Compound, Space group, Case, Method, Remark, Result
Ni3Zn2Sb, Cmcm, -, ML-r2SCAN, -, estimated band gap 0.0 eV
C₂₀H₁₁Br₂NO₂, P1̄, -, ML-r2SCAN+rVV10, -, electron effective mass 7 electron masses
Cu₁₀Ir₃Pd₃, Aea2, "(Cu_Ir + Ir_Cu) defect complex, charge: 0", ML-r2SCAN, -, energy to exchange two nearby atoms -0.2 eV
ZnSiP₂, I4̄2d, "(Zn_Si + Si_Zn) defect complex, charge: 0", ML-r2SCAN, -, energy to exchange two nearby atoms 1.2 eV
Ti₂MnNi₄Sb₄, R3m, (112̄0) facet, ML-r2SCAN+rVV10, -, surface energy 1.6 J/m²
RbTlAg₂Cl₄, P2₁/c, -, ML-r2SCAN+rVV10, -, bulk modulus 25 GPa
"amorphous gallium-arsenic-selenium (15 at.% Ga, 22 at.% As and 63 at.% Se)", -, -, an ML model of a learned potential, -, density 4.4 g/cm³
Li₄InAsO₆, C2, -, ML-r2SCAN, -, electron effective mass 0.5 electron masses
K2HfMo2O9, P42/m, -, "ML-HSE06, on the structure from r2SCAN+U", -, electronic permittivity 3.0
LaYCuAs₃, Cmcm, -, ML-r2SCAN+rVV10, -, formation energy -1.2 eV per atom
Y₂Ni₉In, Cmmm, -, ML-r2SCAN, -, plasma frequency 3.4 eV
amorphous Mg37Si36Hf27 oxide, -, -, ML-r2SCAN, a learned potential made the glass, static dielectric constant 10